Surrogate-model predictions

When 413 MAX phase AlTi4N3(0001) grown on tetragonal CuAu(110) is calculated with ML-estimated r2SCAN+rVV10, the interfacial work of separation is 4.4 J/m².
When cubic Mo3Ga(111) grown on hexagonal Tm(10-11) is calculated with ML-estimated r2SCAN+rVV10, the interfacial work of separation is 3.7 J/m².
When cubic RuAl(100) grown on tetragonal TiSb2(110) is calculated with ML-estimated r2SCAN+rVV10, the interfacial work of separation is 4.1 J/m².
When A15 W(100) grown on cubic RbI(110) is calculated with ML-estimated r2SCAN+rVV10 (remark: this method failed a lab check: work of separation), the interfacial work of separation is 0.6 J/m².
When P4/mmm CuAu(110) on P21/m V2O5(001) is calculated with ML-estimated r2SCAN+rVV10 (remark: this method failed a lab check: work of separation), the interfacial work of separation is 0.9 J/m².
When P4/mmm PdHg(111) on Fm-3m LaN(100) is calculated with ML-estimated r2SCAN+rVV10 (remark: this method failed a lab check: work of separation), the interfacial work of separation is 1.9 J/m².
We ran ML-estimated r2SCAN+rVV10 on cubic SrMg(111) grown on rhombohedral La2GeI2(0001) (remark: this method failed a lab check: work of separation) and found that its interfacial work of separation is 0.6 J/m².
When Fm-3m Al(110) on I-42d MgGeAs2(100) is calculated with ML-estimated r2SCAN+rVV10 (remark: this method failed a lab check: work of separation), the interfacial work of separation is 1.2 J/m².
When tetragonal Co2B(110) grown on monoclinic LaNbO4(010) is calculated with ML-estimated r2SCAN+rVV10 (remark: this method failed a lab check: work of separation), the interfacial work of separation is 1.5 J/m².
We ran ML-estimated r2SCAN+rVV10 on face-centered cubic Al(111) grown on hexagonal YCu5(0001) and found that its interfacial work of separation is 3.4 J/m².
When rhombohedral PdCoO2(0001) grown on rhombohedral KYS2(10-14) is calculated with ML-estimated r2SCAN+rVV10 (remark: this method failed a lab check: work of separation), the interfacial work of separation is 1.9 J/m².
When cubic ZnS(111)B grown on cubic AlP(111)B is calculated with ML-estimated r2SCAN+rVV10, the interfacial work of separation is 0.5 J/m².